Surrogate-model predictions for known or invented materials (not calculations):

Compound & Symmetry & System & Theory & Result \\
\hline
TaPtTe3 (tantalum platinum telluride) & R-3m & (0001) facet & ML-RPBE & RPBE ΔE_ads(*H) 0.6 eV \\
Sc3GaO4 (scandium gallium oxide) & P-3 & (0001) facet & ML-RPBE & RPBE ΔE_ads(*N) -0.2 eV \\
MnAl14Ge (manganese aluminum germanide) & C2/m & (010) facet & ML-r²SCAN & r2SCAN-calculated fluorine adsorption energy ΔE_F -1.6 eV \\
Sb2O5 & C2/c & (111) surface & ML-RPBE & E_ads of OH (RPBE) 1.4 eV \\
C15 ErPt2(211) slab & - & - & ML-RPBE & RPBE ΔE_ads(*O) -1.8 eV \\
WAlB (tungsten aluminum boride) & I41/amd & (100) facet & ML-RPBE & RPBE ΔE_ads(*O) -1.7 eV \\
Mo3AuAl & P213 & (110) surface & ML-RPBE & RPBE ΔE_ads(*C) 1.4 eV \\
MgBeTe2 (magnesium beryllium telluride) & P-4m2 & (112) facet & an ML model of the study of adsorption in HSE06 (starting from r2SCAN's structures) & ΔE_ads(CO) at the HSE06 level -0.7 eV \\
Ba-Pd-Pt-Sn compound BaPdPtSn & R3m & (11-20) facet & an ML model of the study of adsorption in HSE06 (starting from r2SCAN's structures) & E_ads(H) from HSE06 -0.5 eV \\
Ba2In2O5 (barium indium oxide) & P4/mmm & (102) facet & an ML model of the study of adsorption in HSE06 (starting from r2SCAN's structures) & E_ads(H) from HSE06 -1.2 eV \\
CaCoNiP4 (calcium cobalt nickel phosphide) & Pmn21 & (010) facet & ML-RPBE & RPBE ΔE_ads(*C) 3.4 eV \\
V3B2 (vanadium boride) & P4/mbm & (100) facet & ML-r²SCAN & r2SCAN-calculated nitrogen adsorption energy ΔE_N -2.7 eV \\
RbLiThO3 & Cm & (010) surface & an ML model of the study of adsorption in HSE06+D4 (starting from r2SCAN's structures) & energy of adsorption of OH from the D4-corrected HSE06 hybrid functional 0.5 eV \\
CoFeSe3 (cobalt iron selenide) & Pca21 & (010) facet & ML-RPBE & RPBE ΔE_ads(*H) 0.2 eV \\
Ti2InC & P63/mmc & (11-28) surface & ML-RPBE & RPBE ΔE_ads(*C) 1.9 eV \\
Al2RhSe5 (aluminum rhodium selenide) & P21/c & (10-1) facet & ML-RPBE & RPBE ΔE_ads(*H) 0.0 eV \\